Q: What does ML-r²SCAN+rVV10 with HSE06 band edges give for a NbS₂ contact to SnS monolayer (remark: this method failed a lab check)?
A: The n-type Schottky barrier height is 1.88 eV.

Q: What does ML-r²SCAN+rVV10 with HSE06 band edges give for a Sc(0001) contact to TiS₃ monolayer (remark: this method failed a lab check)?
A: The n-type Schottky barrier height is -0.05 eV.

Task: estimate the ML-r²SCAN+rVV10 with HSE06 band edges result for monolayer WSi2N4 on Rh(100) (remark: this method failed a lab check).
Answer: n-type Schottky barrier height 1.03 eV

Task: estimate the ML-r²SCAN+rVV10 with HSE06 band edges result for monolayer GaTe on VTe2 (remark: this method failed a lab check).
Answer: n-type Schottky barrier height 1.21 eV